Rough figures, taken from calculations and perturbed at random.

This section concerns InAs0.625Sb0.375/In0.625Al0.375As0.3125Sb0.6875 on GaSb(001) (remark: a layer has next to no gap), whose valence band offset Ev(InAs₀.₆₂₅Sb₀.₃₇₅) − Ev(In₀.₆₂₅Al₀.₃₇₅As₀.₃₁₂₅Sb₀.₆₈₇₅) in approximate HSE06 with spin–orbit coupling is -0.20 eV.
In approximate r²SCAN, the lowest energy found at a separation of 4.08 Å relative to the nearest-neighbor pair (charge state -3) associated with the fluorine–vacancy complex (F_O–Vac_Ti) in rutile (TiO₂) (remark: sensitive to the host's soft mode; F_O–v_Ti can rearrange into a lower defect) is about 0.61 eV.
Evaluating the upper bound for the barrier height of long-range 3-D migration for aluminum hopping between interstitial positions in ordered ferroelectric ZrHfO₄ (q = +3) with approximate r²SCAN gives about 4.07 eV.
For the vacancy–vacancy complex (Vac_O–Vac_Sr) in tetragonal TiSrO₃ (remark: sensitive to the host's soft mode; the perfect host can distort, which the reference lacks; the host may rearrange around v_Sr(0)), approximate HSE06 gives the pairing energy (positive means attraction) for neutral pair from neutral constituents as 5.2 eV.
